{"compound": "(SrO)₀.₈₀₂(Nb₂O₅)₀.₁₉₈ glass", "method": "ML-r²SCAN+rVV10", "remark": "a learned potential made the glass", "formation energy [eV/atom]": -3.1}
{"compound": "Cs₂HgSnTe₄", "space_group": "I4̄2m", "method": "ML-DFT-r2SCAN", "remark": "without LO-TO splitting", "highest zone-center phonon frequency [cm-1]": 184}
{"compound": "LiMgAlSe3", "space_group": "Cc", "method": "ML-DFT-r2SCAN", "hole mass [m_e]": 1.6}
{"compound": "Mg2ZnO3", "space_group": "Cmc21", "system": "F on O's site", "method": "ML-r²SCAN with HSE06 band edges", "remark": "further charges may be stable", "transition level above valence band (+1/0) [eV]": 4.2}
{"compound": "NaPt₂Se₃", "space_group": "P6₃mc", "method": "ML-r²SCAN+rVV10", "bulk modulus [GPa]": 42}
{"compound": "CuSe₂(001) on a PtSn(101̄1) substrate, lattice match 4", "method": "ML-r²SCAN+rVV10", "remark": "this method failed a lab check", "work of separation [J/m²]": 1.6}
{"compound": "AlMg₂O₆", "space_group": "Pm3̄m", "method": "ML-r²SCAN+U", "remark": "without LO-TO splitting", "highest zone-center phonon frequency [cm-1]": 990}
{"compound": "RuAl(110) deposited on Si₃N₄(0001) (β-silicon nitride type)", "method": "ML-r²SCAN+rVV10", "remark": "this method failed a lab check", "work of separation [J/m²]": 2.4}